Machine-learning estimates, not calculations

We ran ML-predicted r²SCAN+rVV10 on I-42d CuInSe2(101) on R-3m GaGeTe(0001) and found that its work of separation W_sep is 0.2 J m-2.

When Fm-3m NiSi2(110) on Fd-3m ZrMo2(110) is calculated with ML-predicted r²SCAN+rVV10, the work of separation W_sep is 4.1 J m-2.

We ran ML-predicted r²SCAN+rVV10 on the D0a Cu3Al(100)/monoclinic TaSb2(001) interface and found that its work of separation W_sep is 2.8 J m-2.

We ran ML-predicted r²SCAN+rVV10 on the orthorhombic Ru5Si3(010)/orthorhombic LaAsTe(100) interface (remark: this method failed a lab check: work of separation) and found that its work of separation W_sep is 1.8 J m-2.

We ran ML-predicted r²SCAN+rVV10 on P-3m1 MgI2(0001) on I4/mmm Ba2ZrS4(001) and found that its work of separation W_sep is 0.2 J m-2.

When Al3Sc(111) on ZrO2(001) (baddeleyite type) is calculated with ML-predicted r²SCAN+rVV10 (remark: this method failed a lab check: a work of adhesion's change between two substrates), the work of separation W_sep is 1.5 J m-2.

We ran ML-predicted r²SCAN+rVV10 on I4/mmm Y2BiO2(103) on Im-3m Nb(100) and found that its work of separation W_sep is 2.3 J m-2.

We ran ML-predicted r²SCAN+rVV10 on Fm-3m Co2MnGe(100) on P42/mnm RuO2(100) and found that its work of separation W_sep is 3.4 J m-2.

When Pm-3m ScPd3(100) on R-3m NaYS2(10-14) is calculated with ML-predicted r²SCAN+rVV10 (remark: this method failed a lab check: work of separation), the work of separation W_sep is 1.6 J m-2.

When the trigonal Ni2In3(01-11)/orthorhombic TaNi3(100) interface is calculated with ML-predicted r²SCAN+rVV10, the work of separation W_sep is 3 J m-2.

We ran ML-predicted r²SCAN+rVV10 on P6/mmm MgB2(10-11) on P42/mnm RuO2(100) and found that its work of separation W_sep is 4.2 J m-2.

We ran ML-predicted r²SCAN+rVV10 on the orthorhombic PtSi(011)/oP10-CrB4(001) interface and found that its work of separation W_sep is 2.6 J m-2.

We ran ML-predicted r²SCAN+rVV10 on the tetragonal Mo2N(001)/hexagonal Sc2O2S(0001) interface (remark: this method failed a lab check: work of separation) and found that its work of separation W_sep is 1.9 J m-2.

We ran ML-predicted r²SCAN+rVV10 on the cubic Mg2Ge(111)/orthorhombic ZrGeTe4(010) interface and found that its work of separation W_sep is 0.4 J m-2.

We ran ML-predicted r²SCAN+rVV10 on the rhombohedral AgScO2(01-12)/cubic RuTe2(100) interface and found that its work of separation W_sep is 0.6 J m-2.

We ran ML-predicted r²SCAN+rVV10 on P21/m MoTe2(001) on Immm CsS(011) (remark: this method failed a lab check: work of separation) and found that its work of separation W_sep is 0.3 J m-2.